Estimated by a model fitted to DFT

Task: estimate the surrogate r2SCAN+rVV10 result for I-42d CuBSe2(101) on P4mm BaTiO3(110).
Answer: ideal work of separation 1.09 J m-2

Task: estimate the surrogate r2SCAN+rVV10 result for scandium trialuminide (111) with a sodium(100) overlayer.
Answer: ideal work of separation 0.85 J m-2

Q: What does surrogate r2SCAN+rVV10 give for bismuth(01-12) with a Nb<sub>3</sub>Au(100) overlayer?
A: The ideal work of separation is 2.44 J m-2.

Q: What does surrogate r2SCAN+rVV10 give for iridium oxide (100) with a CoPt(001) overlayer?
A: The ideal work of separation is 3.5 J m-2.

Task: estimate the surrogate r2SCAN+rVV10 result for molybdenum diselenide (0001) with a Nb<sub>3</sub>B<sub>2</sub>(110) overlayer (remark: this method failed a lab check: work of separation).
Answer: ideal work of separation 1.65 J m-2

Q: What does surrogate r2SCAN+rVV10 give for silver aluminate (10-10) with a Ti<sub>3</sub>InN(100) overlayer (remark: this method failed a lab check: work of separation)?
A: The ideal work of separation is 2.01 J m-2.

Task: estimate the surrogate r2SCAN+rVV10 result for cesium sulfide (001) with a SrPd<sub>5</sub>(10-10) overlayer (remark: this method failed a lab check: work of separation).
Answer: ideal work of separation 1.13 J m-2

Q: What does surrogate r2SCAN+rVV10 give for platinum(100) with a mercury polonide (100) overlayer?
A: The ideal work of separation is 2.89 J m-2.

Q: What does surrogate r2SCAN+rVV10 give for P42/mnm MoO2(001) on I41/amd Zr9S2(001)?
A: The ideal work of separation is 3.89 J m-2.

Task: estimate the surrogate r2SCAN+rVV10 result for strontium metatantalate (101) with a Nb<sub>3</sub>Te(111) overlayer (remark: this method failed a lab check: work of separation).
Answer: ideal work of separation 1.66 J m-2

Q: What does surrogate r2SCAN+rVV10 give for titanium ditelluride (0001) with a LiTl(110) overlayer?
A: The ideal work of separation is 0.81 J m-2.

Q: What does surrogate r2SCAN+rVV10 give for the thorium dioxide (110) (fluorite type)/nickel(111) interface (remark: this method failed a lab check: a work of adhesion's change between two substrates)?
A: The ideal work of separation is 1.3 J m-2.